Formula, Space group, Method, Predicted band-gap energy [eV]
Ga3MgPSe6S2, P2_1/m, ML-HSE06 hybrid DFT, 1.95